Machine-learning estimates, not calculations

hafnium oxide (space group Pca21), complex formed by vanadium at an interstitial site and Ta incorporated on the Hf sublattice; ML-predicted HSE06; binding energy Eb for neutral defects (> 0 is attractive): 0.73 eV
4H-SiC (space group P63mc), Bi on C's site next to a vacancy of Si; estimated HSE06; neutral binding energy: 6.2 eV